Estimates, from a fitted model

Columns: ML-estimated fusion temperature [K]; ML-estimated formation enthalpy [eV/atom]; ML-estimated compression modulus [GPa]; ML-estimated Debye temperature [K]
PrIn3Cl6 is 621, -1.6, 23.1, 160
Gd26P9Ru8 is 1464, -0.9, 72, 210
Cl2H5N is 423, -0.65, 15.0, 290
CaCsI9Rb2Te is 744, -1.1, 11.1, 110
I2OSe is 393, -0.24, 10.8, 120
GeZn2 (Fm-3m) is 795, -0.04, 72, 310
AlLi3 is 672, -0.10, 23.8, 410
Br3I is 340, -0.16, 8.6, 110
RbTl is 684, -0.22, 13.4, 110
BaH2CSeO3F is 728, -1.8, 33.7, 260
CLiNS is 554, -0.39, 14.8, 250
Cl7HMn3 is 702, -1.4, 21.1, 210
N3P is 612, 0.23, 36.6, 490
BrCoRh is 1109, -0.32, 48.1, 200
P2V5 is 2018, -0.75, 203, 560
BrF is 250, -0.58, 9.6, 140
AsOY is 1872, -2.5, 99, 350
Ba2Bi2MgO6 is 1481, -2.3, 70, 270
Au2Co is 1314, 0.09, 168, 210
EuGeSe4Zn is 1212, -1.1, 38.3, 210
Ba2MoO5 (C2/m) is 1699, -2.8, 62, 300
CuGeHo is 1624, -0.68, 95, 340
FeLa2O7Ta is 2134, -3.2, 167, 430
Li3Sr2VN4 is 1511, -1.0, 78, 470
AgGaSnSe4 is 1017, -0.49, 32.4, 190
Dy2O4Zn is 2142, -3.3, 136, 380
Al0.1Ga1.9O3 is 1885, -2.3, 186, 570
Na8CeSe6 is 1195, -1.4, 29.5, 250
Gd26In9Pd8 is 1295, -0.67, 56, 180
ClO is 157, -0.15, 6.7, 150
BrClPb is 700, -1.1, 30.4, 130
BrO is 270, -0.07, 8.9, 140